ML-r2SCAN+rVV10 predicts that bilayer BiBr3 (remark: this method failed a lab check) has a work of separation of 0.179 J/m².

ML-r2SCAN+rVV10 predicts that bilayer CsHg5Cl11 (remark: this method failed a lab check) has a work of separation of 0.375 J/m².

ML-r2SCAN+rVV10 predicts that PdN2 in bilayer form (remark: this method failed a lab check) has a work of separation of 0.404 J/m².

ML-r2SCAN+rVV10 gives bilayer HfAgP2Se6 (remark: this method failed a lab check) a work of separation of 0.264 J/m².

ML-r2SCAN+rVV10 predicts that bilayer In2Ge4O11 (remark: this method failed a lab check) has a work of separation of 0.408 J/m².

ML-r2SCAN+rVV10 gives NiS2 in bilayer form (remark: this method failed a lab check) a work of separation of 0.448 J/m².

ML-r2SCAN+rVV10 gives bilayer ZrGeTe4 (remark: this method failed a lab check) a work of separation of 0.347 J/m².

ML-r2SCAN+rVV10 gives CoNiSe4 in bilayer form (remark: this method failed a lab check) a work of separation of 0.686 J/m².